Estimates, from a fitted model

ML-estimated thermal conductivity [W/(m K)]:
Mg$_{2}$Ge$_{0.91}$Si$_{0.09}$ 4.34
Ag1 Ga2 Na1 Se4 0.87
Mg1 Nd4 O13 Ti3 2.15
Eu2B5BrS9 (Pnn2) 1.92
N0.91Ta0.25Zr0.75 (Fm-3m) 41.4
As1 Ga1 Ge1 Sn1 5.6
Mn3Ni4O10 7.8
AgKCl2 0.89
Ni0.999Tm0.001MoO4 3.68
H4 O6 S1 Sr1 1.04
Cr$_{0.04}$Pb$_{0.96}$Se 1.54
WO0.094N0.846 17.4
Fe$_{0.4}$Bi$_{4.6}$S$_{7}$ 0.79
Ge2 P2 Se5 1.72
La2 Sb4 Se9 0.69
Al$_{0.17}$Ga$_{0.83}$As 11.8